A fitted model's guesses (not first-principles results):

| Formula | Symmetry | System | Theory | Barrier height for migration [eV] |
|---|---|---|---|---|
| MnFe14Ga | No. 221 | vacancy-mediated Mn self-diffusion, path: the easiest | ML-r²SCAN on a learned potential's paths | 1.17 |